Estimates, from a fitted model

# ML-estimated high-frequency dielectric constant
PbS$_2$, 10.9